Output of a DFT surrogate for known or invented materials.

GaAs/Al0.625Ga0.375As0.8125P0.1875 on GaAs(001) by ML-HSE06 + spin-orbit coupling (remark: this method failed a lab check) => conduction band offset (second layer relative to the first layer) 0.2 eV
In<sub>0.1875</sub>Al<sub>0.125</sub>Ga<sub>0.6875</sub>P/gallium arsenide heterostructure (substrate: GaAs(001)) by ML-HSE06 + spin-orbit coupling (remark: this method failed a lab check) => conduction band offset (second layer relative to the first layer) -0.2 eV
Ga<sub>0.375</sub>Al<sub>0.625</sub>As/germanium heterostructure (substrate: GaAs(001)) by ML-HSE06 + spin-orbit coupling (remark: this method failed a lab check) => conduction band offset (second layer relative to the first layer) -0.2 eV
CdS0.3125Se0.6875/ZnS0.0625Te0.9375 on InP(001) by ML-HSE06 + spin-orbit coupling (remark: this method failed a lab check) => conduction band offset (second layer relative to the first layer) 1.4 eV